Learned estimates of DFT results for real and hypothetical materials (not calculations)

tetragonal HfPt2Ga [No. 123] by ML-DFT-r2SCAN => states at Fermi level 0.37 per eV per atom